Estimates, from a fitted model

For each compound: ML-estimated highest zone-centre phonon frequency [cm-1]; ML-estimated melting point [K]; ML-estimated formation enthalpy [eV/atom]; ML-estimated volume per atom [Å³ per atom]
CdNbS3: 404, 1357, -1.0, 20.5
Cr2IrS4: 395, 1599, -0.73, 16.84
cesium tetrafluoroaurate: 570, 638, -1.9, 20.1
Pd3TeS3Cl: 413, 932, -0.39, 20.8
BaBeH4O4: 3553, 898, -1.9, 10.16
FeRh2S4: 377, 1480, -0.52, 17.10